Surrogate-model predictions

1. AuCu3-type TmIn₃(100)/tetragonal TiGa₃(101) junction: ML-r2SCAN+rVV10 work of separation 2.22 J/m²
2. α-Ga(111)/hexagonal LaZn₅(10-10) junction: ML-r2SCAN+rVV10 work of separation 2.32 J/m²
3. cubic MgPd(100)/rhombohedral Bi₂Te₂Se(0001) junction: ML-r2SCAN+rVV10 (remark: this method failed a lab check: work of separation) work of separation 1.24 J/m²
4. β-Mn-type Mo₃Al₂C(110)/rock-salt TmN(100) junction: ML-r2SCAN+rVV10 (remark: this method failed a lab check: work of separation) work of separation 2.65 J/m²